Surrogate-model predictions for real and hypothetical materials (not simulated directly)

Within ML-DFT (r2SCAN), Gd3Mg2Si3O11N [F222] is found to have a low-frequency dielectric constant of 13.4.
Within ML-hybrid DFT (HSE06), Sr2CeCu2S5 [C2/m] is found to have a predicted electronic band gap of 1.20 eV.
Fd-3m Si(111) on Pnma Cd2GeAs4(101), fit 2 was studied in ML-r2SCAN+rVV10 (remark: this method failed a lab check), where its separation work equals 1.58 J/m^2.
Within ML-r2SCAN+U, Na4Ga2CoO7 [P21] is found to have a compression modulus of 64 GPa.
Within ML-r2SCAN+rVV10 with HSE06 band edges, an indium monovacancy in Zn3In2S6 [R3] (at the chemical potential limit most favorable to the defect) (remark: further charges may be stable) is found to have a formation energy (EF = Eg/2) of 2.44 eV.
Within ML-hybrid DFT (HSE06), titanium on the tin site in kesterite silver zinc tin sulfide (remark: further charges may be stable) is found to have a trap level Et − Ev (0/1-) of 1.48 eV.
Within ML-r2SCAN with HSE06 band edges, β-Ga2O3(010) contacted by MoNi3 (remark: this method failed a lab check) is found to have an n-type SBH of 0.66 eV.
Within ML-DFT (r2SCAN), NbVO5 [C2/m] is found to have a predicted electronic band gap of 2.23 eV.
MgAg3(10-10) [P63/mmc] was studied in ML-BEEF-vdW, on RPBE's structures, where its HCOO adsorption energy (BEEF-vdW) equals -1.89 eV.
Te69As19Se12 glass was studied in an ML model of a learned potential, where its mass density (ρ) equals 5.47 g cm⁻³.
Within ML-r2SCAN with HSE06 band edges, a lanthanum-on-titanium antisite in La2TiSe5 [Pnma] (at the chemical potential limit most favorable to the defect) (remark: further charges may be stable) is found to have a formation energy (EF = Eg/2) of 1.77 eV.
Within ML-r2SCAN+rVV10, SnO2-ZnO-MgO-WO3 glass (molar ratio 47:31:14:8) (remark: a learned potential made the glass) is found to have a mass density (ρ) of 6.13 g cm⁻³.